Machine-learning estimates, not calculations

zinc-blende GaAs in F-43m, Ge on Ga's site next to Te on As's site by ML-estimated hybrid DFT (HSE06) => binding energy (positive if they attract) (between neutral defects) -0.1 eV